Surrogate-model predictions

cubic Laves phase HfMo2(111)/cubic magnesium selenide (100) | surrogate r²SCAN+rVV10 (remark: this method failed a lab check: work of separation) | separation work 1.82 J/m2
Im-3m W(110) on Fm-3m Al(110) | surrogate r²SCAN+rVV10 | separation work 4.17 J/m2